Surrogate-model predictions

## tetragonal SrTiO3, Cd_Ti-N_O complex
ML-estimated HSE06 results
neutral-state association energy: 2.16 eV

## 4H-SiC, K on Si's site next to interstitial Ni
estimated HSE06 results
binding energy (positive if they attract) (K_Si(-2) + Ni_i(0) → K_Si–Ni_i(-2)): 1.63 eV

## wurtzite AlN, La-on-Al substitution as a nearest neighbour of a vacancy on the Al sublattice
ML-HSE06 results
binding energy (attraction positive) for La_Al(0) + v_Al(0) → La_Al–v_Al(0): 1.04 eV

## wurtzite ZnO, vacancy left by a missing O atom with interstitial Zn as its nearest neighbour
surrogate HSE06 results
binding energy with the Fermi level at the conduction band's bottom: 0.85 eV

## c-Si, Au on Si's site next to Sn on Si's site
surrogate HSE06 results
binding energy at E_F = the valence band's top: 0.29 eV

## crystalline InGaZnO4, with Ga and Zn ordered in rows, Hf on Ga's site next to a vacancy of Zn
ML-HSE06 results
binding energy (positive if they attract) (Hf_Ga(+1) + v_Zn(-2) → Hf_Ga–v_Zn(-1)): 1.01 eV

## Al2O3 (space group R-3c), Ni migration by the vacancy mechanism, corundum, on Al's site, paired with a vacancy of Al, charge -2
ML-estimated HSE06 results
diffusion barrier: 2.64 eV

## monoclinic ZrO2, In_Zr-Na_i complex
estimated HSE06 results
binding energy of the +1 complex: 0.27 eV

## monoclinic HfO2, single Se atom replacing O directly beside an interstitial H atom
ML-estimated HSE06 results
remark: shallow levels aren't counted
charge transition level (+7/+5) below the conduction band minimum: 5.13 eV

## zinc-blende BAs, Na on B's site next to a vacancy of B
estimated HSE06 results
binding energy (positive if they attract) (Na_B(0) + v_B(0) + h⁺ → Na_B–v_B(+1)): 1.94 eV

## rutile SnO2, nearest-neighbor pair of an O atom at an interstitial site and a Fe interstitial
ML-HSE06 results
energy released by the reaction Fe_i(+1) + O_i(-2) → Fe_i–O_i(-1): 1.6 eV

## wurtzite GaN, Li substituting for Ga next to substitutional Se on the N sublattice
ML-estimated HSE06 results
neutral-state association energy: 4.04 eV

## hexagonal GeO2, 1NN complex of interstitial Co with the Ca-on-Ge substitution
ML-HSE06 results
remark: shallow levels aren't counted
ε(+2/+1) referenced to the valence band edge: 0.73 eV

## SiGe, interstitially diffusing C in charge state -2, ordered zinc-blende
ML-predicted r2SCAN results
migration enthalpy: 0.83 eV

## hexagonal La2O3, tungsten at a lanthanum site beside a gallium atom occupying an oxygen site
estimated HSE06 results
binding energy (positive if they attract) (between neutral defects): 3 eV

## SiO2, -1 state of P substituting O and migrating via a O vacancy, α-quartz
estimated r2SCAN results
activation energy for migration: 4.74 eV

## MgO (space group Fm-3m), B at a site normally held by Mg adjacent to C at a site normally held by O
surrogate HSE06 results
remark: shallow levels aren't counted
ε(+1/0) − E_V: 2.83 eV

## rutile TiO2, Sr on the Ti sublattice paired with substitutional Mg on the Ti site at nearest-neighbour distance
ML-HSE06 results
binding energy, neutral complex from neutral partners: 0.76 eV

## TiC, Ni_C with a neighbouring V_C, rock-salt
estimated r2SCAN results
migration barrier: 4.47 eV

## β-Ga2O3 (space group C2/m), first-neighbour pair formed by Ca at a site normally held by Ga and a single Cu interstitial
ML-estimated HSE06 results
remark: shallow levels aren't counted
E(+1/0) − E_VBM: 2.28 eV

## wurtzite BeO, Ru_int in charge state +2
surrogate HSE06 results
migration barrier: 2.13 eV

## fluorite CaF2, missing Ca atom paired with an O interstitial
ML-estimated HSE06 results
binding energy (positive if they attract) (v_Ca(-2) + O_i(0) → v_Ca–O_i(-2)): 0.77 eV

## rhombohedral perovskite LaAlO3, As_La-Re_La pair
estimated HSE06 results
energy gain upon As_La(0) + Re_La(+1) → As_La–Re_La(+1): 0.66 eV

## zinc-blende ZnTe, Br interstitial, q = -1
estimated r2SCAN results
migration barrier: 0.83 eV